ML-r2SCAN+U predicts that Na13Zr3Zn6Sb3O26 in No. 12 has a G of 58 GPa.